Machine-learning estimates, not calculations

Ba2ZrS4 (001) [I4/mmm] on a germanium dioxide (10-11) [P3121] substrate by ML-estimated r2SCAN+rVV10 => separation work 1.35 J/m2
beryllium oxide (10-10) [P63mc] on a BaPdS2 (010) [Cmcm] substrate by ML-estimated r2SCAN+rVV10 => separation work 0.46 J/m2
hafnium nitride (100) [Fm-3m] on a thulium oxyiodide (001) [P4/nmm] substrate by ML-estimated r2SCAN+rVV10 (remark: this method failed a lab check: work of separation) => separation work 0.83 J/m2
dihafnium silicide (001) [I4/mcm] on a niobium gallium carbide (10-10) [P63/mmc] substrate by ML-estimated r2SCAN+rVV10 => separation work 3.16 J/m2
hafnium monosilicide (210) [Pnma] on a barium hydride bromide (001) [P4/nmm] substrate by ML-estimated r2SCAN+rVV10 (remark: this method failed a lab check: work of separation) => separation work 0.43 J/m2
Cu2CdSnTe4 (001) [I-42m] on a zinc ferrite (100) [Fd-3m] substrate by ML-estimated r2SCAN+rVV10 => separation work 1.02 J/m2
AlGaN2 (010) [Pmc21] [wurtzite (10-10)] on a potassium auride oxide (110) [Pm-3m] substrate by ML-estimated r2SCAN+rVV10 => separation work 0.61 J/m2
strontium bismuth tantalate (100) [Cmc21] on a Pb2OClF (010) [Cmme] substrate by ML-estimated r2SCAN+rVV10 => separation work 0.8 J/m2
Ru7B3 (0001) [P63mc] on a LaGa2 (0001) [P6/mmm] substrate by ML-estimated r2SCAN+rVV10 => separation work 3.92 J/m2
Pm-3m NbIr3(100) on P-6m2 NbN(10-10) by ML-estimated r2SCAN+rVV10 => separation work 3.66 J/m2
Pbam Bi2Al4O9(010) on Pm-3m KHgF3(110) by ML-estimated r2SCAN+rVV10 => separation work 0.37 J/m2
tin (101) [I41/amd] on a RbHoO2 (0001) [R-3m] substrate by ML-estimated r2SCAN+rVV10 (remark: this method failed a lab check: work of separation) => separation work 0.45 J/m2
titanium monosilicide (110) [Pnma] on a thorium (111) [Fm-3m] substrate by ML-estimated r2SCAN+rVV10 => separation work 2.54 J/m2
iridium monosilicide (011) [Pnma] on a titanium disilicide (001) [Cmcm] substrate by ML-estimated r2SCAN+rVV10 => separation work 2.68 J/m2
Co2FeAl (111) [Fm-3m] on a diplatinum silicide (112) [I4/mmm] substrate by ML-estimated r2SCAN+rVV10 => separation work 3.47 J/m2
arsenic triselenide (010) [P21/c] on a palladium diselenide (001) [Pbca] substrate by ML-estimated r2SCAN+rVV10 => separation work 0.33 J/m2